# Learned estimates of DFT results

Calculations on Cs3Bi2ScS6 (C2/m) with ML-r2SCAN+rVV10 shifted to the HSE06 gap yield an estimated absorption onset energy minus bandgap of 0.513 eV.
Calculations on MgCaAsO4 (No. 63) with ML-r2SCAN shifted to the HSE06 gap yield an estimated absorption onset energy minus bandgap of 0.296 eV.
With ML-r2SCAN+rVV10 shifted to the HSE06 gap, we obtain for K4RbCl5 (I4/m) an estimated absorption onset energy minus bandgap of 0.024 eV.
Calculations on In2Zn4O7 (No. 194) with ML-r2SCAN shifted to the HSE06 gap yield an estimated absorption onset energy minus bandgap of 0.044 eV.
With ML-r2SCAN+rVV10 shifted to the HSE06 gap, we obtain for MgS2 (No. 12) an estimated absorption onset energy minus bandgap of 0.447 eV.
With ML-r2SCAN+rVV10 shifted to the HSE06 gap, we obtain for MgCaSrP2 (No. 36) an estimated absorption onset energy minus bandgap of 0.526 eV.
Calculations on ZnCa14CuO16 (No. 47) with ML-r2SCAN shifted to the HSE06 gap yield an estimated absorption onset energy minus bandgap of 0.110 eV.
Calculations on RuCu4Ca2SrO9 (No. 14) with ML-r2SCAN shifted to the HSE06 gap yield an estimated absorption onset energy minus bandgap of 0.195 eV.
With ML-r2SCAN+rVV10 shifted to the HSE06 gap, we obtain for AlOBr (P4/nmm) an estimated absorption onset energy minus bandgap of 0.382 eV.
Calculations on Ac2Si6TeS10 (No. 3) with ML-r2SCAN shifted to the HSE06 gap yield an estimated absorption onset energy minus bandgap of 0.173 eV.
Calculations on CsMgGaF6 (Imma) with ML-r2SCAN shifted to the HSE06 gap with spin–orbit coupling yield an estimated absorption onset energy minus bandgap of 0.322 eV.
With ML-r2SCAN+U shifted to the HSE06 gap, we obtain for Cr2Mn6Ca7RaO23 (No. 8) an estimated absorption onset energy minus bandgap of 0.178 eV.